# Predictions of a model fitted to DFT for materials that may not exist

crystal, space group, theory, bulk modulus [GPa]
Sr2AuGeMo2, "P63/mmc, No. 194", ML-r²SCAN, 70
Fe3SnGe2As3, "Pm-3, No. 200", ML-r²SCAN+rVV10, 96
Cs8Li2Te2P2S7, C2/m, ML-r²SCAN+rVV10, 16.9
WZnP3, "R-3m, No. 166", ML-rev-vdW-DF2, 109
Ba2ZnInN, "P21/m, No. 11", ML-r²SCAN+rVV10, 31.7
Pd8SnSi2, "C2/m, No. 12", ML-r²SCAN, 163
Ca2B6Mo3N2O14, "P21/c, No. 14", ML-r²SCAN, 150
Y3Sc2S7, "C2/m, No. 12", ML-r²SCAN, 84
Li7Y14In7As12SeS36, "Cc, No. 9", ML-r²SCAN, 49.3
VTeSe, "P3m1, No. 156", ML-r²SCAN+rVV10, 35.1
CdV2O4, I41/a, ML-r²SCAN+U, 170
Sc3Ag, "Immm, No. 71", ML-r²SCAN, 68